Estimated by a model fitted to DFT

rhombohedral Sb2TeSe2(0001) on cubic Tl2PtCl6(111) / ML-r2SCAN+rVV10 / ideal work of separation: 0.36 J/m²
TiN(001) on VN(001) (rock salt structure) / ML-r2SCAN+rVV10 (remark: this method has passed no lab check, and failed one on pairs that react) / ideal work of separation: 1.34 J/m²
orthorhombic SrCO3(001) on hexagonal Sc2O2S(0001) / ML-r2SCAN+rVV10 / ideal work of separation: 0.54 J/m²
cubic La(111) on perovskite YScO3(100) / ML-r2SCAN+rVV10 (remark: this method failed a lab check: work of separation) / ideal work of separation: 1.71 J/m²
orthorhombic Ni2Ge(100) on rhombohedral Y2C(10-14) / ML-r2SCAN+rVV10 / ideal work of separation: 3.17 J/m²
trigonal CaCd2Sb2(0001) on orthorhombic AgCuS(001) / ML-r2SCAN+rVV10 / ideal work of separation: 0.99 J/m²
tetragonal CuAu(101) on hexagonal Be(10-10) / ML-r2SCAN+rVV10 / ideal work of separation: 3.17 J/m²
R-3m Sb2Te3(0001) on I4/mmm Sr4P2O(101) / ML-r2SCAN+rVV10 / ideal work of separation: 0.63 J/m²
tetragonal Co2B(101) on trigonal NiTe2(0001) / ML-r2SCAN+rVV10 / ideal work of separation: 1.89 J/m²
hexagonal LiPd(0001) on rhombohedral AlF3(10-14) / ML-r2SCAN+rVV10 (remark: this method failed a lab check: work of separation) / ideal work of separation: 1.36 J/m²
tetragonal CdGeAs2(110) on cubic CaSe(100) / ML-r2SCAN+rVV10 / ideal work of separation: 0.47 J/m²
bcc V(110) on orthorhombic TlAgTe(001) / ML-r2SCAN+rVV10 (remark: this method failed a lab check: work of separation) / ideal work of separation: 2.04 J/m²
P-6m2 ZrTe(11-20) on R-3m Bi(0001) / ML-r2SCAN+rVV10 / ideal work of separation: 0.7 J/m²
rhombohedral Ti5Al2C3(0001) on rhombohedral Sr3P2O8(0001) / ML-r2SCAN+rVV10 (remark: this method failed a lab check: work of separation) / ideal work of separation: 0.68 J/m²
orthorhombic Pd2B(110) on NaCl-type LaBi(100) / ML-r2SCAN+rVV10 / ideal work of separation: 1.65 J/m²
tetragonal MoO2(101) on β-PbF2(111) / ML-r2SCAN+rVV10 (remark: this method failed a lab check: work of separation) / ideal work of separation: 1.48 J/m²
R3m KNO3(11-20) on Fddd RuAl2(001) / ML-r2SCAN+rVV10 / ideal work of separation: 0.75 J/m²
In(101)/W2B(101) interface / ML-r2SCAN+rVV10 (remark: this method has passed no lab check, and failed one on pairs that react) / ideal work of separation: 2.84 J/m²
P4/mmm FePt(001) on F-43m GaP(110) / ML-r2SCAN+rVV10 (remark: this method failed a lab check: work of separation) / ideal work of separation: 3.2 J/m²
hexagonal ZnO(10-10) on cubic Si(100) / ML-r2SCAN+rVV10 / ideal work of separation: 1.6 J/m²
1T-PdTe2(0001) on tetragonal Nb5Si3(110) / ML-r2SCAN+rVV10 / ideal work of separation: 2.7 J/m²
rhombohedral Y2C(0001) on rhombohedral Sr2NI(0001) / ML-r2SCAN+rVV10 (remark: this method failed a lab check: work of separation) / ideal work of separation: 0.47 J/m²
La(111)/YB6(111) interface / ML-r2SCAN+rVV10 (remark: this method has passed no lab check, and failed one on pairs that react) / ideal work of separation: 2.06 J/m²
α-W(100) on tetragonal Co2B(211) / ML-r2SCAN+rVV10 / ideal work of separation: 5.66 J/m²
rhombohedral B6P(10-11) on cubic LuNiSb(110) / ML-r2SCAN+rVV10 / ideal work of separation: 3.3 J/m²
orthorhombic Ru2Si(100) on rhombohedral RbDyS2(10-11) / ML-r2SCAN+rVV10 (remark: this method failed a lab check: work of separation) / ideal work of separation: 1.49 J/m²
rock-salt TbAs(100) on α-Al(100) / ML-r2SCAN+rVV10 / ideal work of separation: 1.33 J/m²
I4/mmm In(110) on Immm LiC(101) / ML-r2SCAN+rVV10 (remark: this method failed a lab check: work of separation) / ideal work of separation: 0.36 J/m²
Fd-3m MgCu2(100) on P63/mmc Cr2AlC(0001) / ML-r2SCAN+rVV10 / ideal work of separation: 3.54 J/m²
Pmn21 Ag3AsS4(010) on P-1 Bi4O7(010) / ML-r2SCAN+rVV10 / ideal work of separation: 0.38 J/m²
hexagonal Zr(10-10) on tetragonal Pd4S(001) / ML-r2SCAN+rVV10 / ideal work of separation: 5.03 J/m²
P63/mmc GaSe(0001) on C2/c ZrMo2O8(20-1) / ML-r2SCAN+rVV10 / ideal work of separation: 0.24 J/m²